Estimates for ideal, clean interfaces

P41212 TeO2(100) with a R-3m NaErS2(10-14) overlayer | ML-estimated r2SCAN+rVV10 | work of separation: 0.66 J/m²
I41/a BaWO4(112) with a Fm-3m Ag(111) overlayer | ML-estimated r2SCAN+rVV10 (remark: this method failed a lab check: work of separation) | work of separation: 0.56 J/m²
R-3 Y6WO12(11-20) with a P4/mmm Ba2Nb5O9(001) overlayer | ML-estimated r2SCAN+rVV10 (remark: this method failed a lab check: work of separation) | work of separation: 1.44 J/m²
I4/mmm Pt2Si(112) with a Fm-3m Th(111) overlayer | ML-estimated r2SCAN+rVV10 | work of separation: 3.99 J/m²
P63/mmc Tc(0001) with an I41/amd Zr9S2(001) overlayer | ML-estimated r2SCAN+rVV10 | work of separation: 4.19 J/m²
Pnma MoGe2(001) with an I4/m Nb5Se4(100) overlayer | ML-estimated r2SCAN+rVV10 | work of separation: 1.83 J/m²
P6/mmm MgB2(0001) on F-43m ZnSe(110) | ML-estimated r2SCAN+rVV10 (remark: this method failed a lab check: work of separation) | work of separation: 1.18 J/m²
Pmmn Cu3Al(001) with a P63/mmc Pt2B(0001) overlayer | ML-estimated r2SCAN+rVV10 | work of separation: 3.79 J/m²